Neural-network predictions for possibly hypothetical materials (not simulated directly)

ML-r2SCAN+rVV10 with HSE06 band edges predicts that a film of KrF$_2$(112) on Sc$_2$O$_3$(100), lattice match 2 has a band offset VBM(film) − VBM(substrate) of -0.84 eV. ML-r2SCAN+rVV10 gives melt-quenched amorphous Ti$_{16}$Ta$_{10.1}$Bi$_{6.5}$O$_{67.3}$ (remark: a learned potential made the glass) a Young's modulus of 93 GPa.